Rough figures, taken from calculations and perturbed at random.

The electron barrier from HfS2 into BiOCl that approximate r2SCAN+rVV10 with HSE06 band edges assigns to a vertical BiOCl/HfS2 heterostructure of monolayers is -0.04 eV.
Our approximate r²SCAN estimate of the migration barrier in all three dimensions for vacancy-mediated vanadium diffusion on the copper sublattice in fcc copper is 0.38 eV.
The short answer is that the approximate HSE E_bind (neutral defects, isolated defects minus complex) for Hf on Al's site next to Si on Al's site in wurtzite AlN (P63mc) is about 0.70 eV.
Entry for a-Ti0.33Si0.67/Si (contact sample 3, dopant: As_Si, plane 4, site 1, NN: 4 Si): approximate HSE06 + spin-orbit coupling ΔE_seg (bulk reference) = -0.56 eV.
In the approximate HSE description of Y on Ca's site next to Y on Ca's site in CaF2 (Fm-3m) (remark: the host may rearrange around Y_Ca–Y_Ca(0)), the E_bind (neutral defects, isolated defects minus complex) is about 1.2 eV.
[approximate HSE06 + spin-orbit coupling] The ΔE_seg (bulk reference) for C for Si in plane 2 (site 1, with 2 Ge and 2 Si as neighbours) at a contact of amorphous Ti0.62(Si,Ge)0.38 on Si0.5Ge0.5, sample 1 is about -0.44 eV.
Using approximate HSE, we find that the transition level ε(1+/0) measured from the VBM for Si on Al's site next to a vacancy of Al in zinc-blende AlAs (F-43m) (remark: Si_Al–v_Al can rearrange into a lower defect) is about 0.02 eV.
